Predictions of a model fitted to DFT for known or invented materials

[ML-r2SCAN+rVV10] SrCaS2 (P-3m1): effective mass (holes) = 0.85 mₑ
[ML-r2SCAN+U] Ba2CrSbO6 (Fm-3m): effective mass (holes) = 2.98 mₑ
[ML-r²SCAN] La2Ti2SiO9 (C2/m): effective mass (holes) = 4.2 mₑ
[ML-r²SCAN] CaMnHf2Se6 (Fdd2): effective mass (holes) = 1.97 mₑ
[ML-r²SCAN] Ba6Ra4Cu5Ge10O35 (P-421m): effective mass (holes) = 19.5 mₑ
[ML-r2SCAN+rVV10] Nb3SFCl6 (P3m1): effective mass (holes) = 9.2 mₑ
[ML-r2SCAN+rVV10] YO4 (C2/m): effective mass (holes) = 3.5 mₑ
[ML-r2SCAN+rVV10] Nd6In4Te3Se7S5 (P3m1): effective mass (holes) = 1.03 mₑ
[ML-r²SCAN] Eu2(CO3)F2 (Pbcn): effective mass (holes) = 48 mₑ
[ML-r²SCAN] C28H28MnN6O12 (P-1): effective mass (holes) = 28.8 mₑ
[ML-r²SCAN] Be4WN4 (P3m1): effective mass (holes) = 0.82 mₑ
[ML-r2SCAN+rVV10] La2Si2O7 (P21/c): effective mass (holes) = 3.9 mₑ
[ML-r2SCAN+rVV10] C14H10AgN5O3S2 (P2/c): effective mass (holes) = 6.6 mₑ
[ML-r2SCAN+rVV10] AlICl6 (P21): effective mass (holes) = 8.9 mₑ
[ML-r2SCAN+rVV10] Sr2LaGaTe5 (Cmc21): effective mass (holes) = 0.80 mₑ
[ML-r2SCAN+rVV10] Rb3NbPoSe3 (P21/c): effective mass (holes) = 4.0 mₑ